CaHf₀.₇₅Zr₀.₂₅O₃/NaSbO₃ heterojunction grown on La₀.₅Bi₀.₅AlO₃(001) | an ML model of a dielectric-dependent hybrid with spin–orbit coupling (remark: this method failed a lab check) | Ev(CaZr₀.₂₅Hf₀.₇₅O₃) - Ev(NaSbO₃): 0.77 eV